Within ML-r2SCAN with hybrid band edges, amorphous Al0.6B0.4O1.5 on 4H-SiC (remark: a learned potential made the glass; this method failed a lab check) is found to have a conduction band lineup (Al<sub>0.6</sub>B<sub>0.4</sub>O<sub>1.5</sub> measured from 4H-SiC) of 1.74 eV.

Within ML-r²SCAN, tetragonal ScNi<sub>8</sub> [I4/mmm, tetragonal] is found to have a bulk modulus B of 188 GPa.

The (111) surface of Hf2TiC2 [Cmcm] was studied in ML-r²SCAN, where its specific surface energy equals 2.24 J/m².

monoclinic LiBe<sub>5</sub>NOF<sub>12</sub> [C2, monoclinic] was studied in ML-r²SCAN, where its electron effective mass m* equals 28 m0.